These calculated values have been blurred a little, so none is exact

- α-Al2O3, Ge-on-Al substitution paired with C occupying one O site at nearest-neighbour distance: approximate HSE06 location of ε(0/-1) above the valence band edge 4.56 eV
- m-HfO2, fluorine substituting for oxygen: approximate HSE06 location of ε(+1/0) above the valence band edge 5.68 eV
- wurtzite AlN in P63mc, 1NN complex of Si at a site normally held by Al with Zn on the Al sublattice: approximate HSE06 ε(+1/0) referenced to the valence band edge 0.37 eV
- wurtzite GaN, complex of a single Si atom replacing Ga and O at a site normally held by N at nearest-neighbour separation: approximate HSE06 transition level above valence band (+2/0) 3.1 eV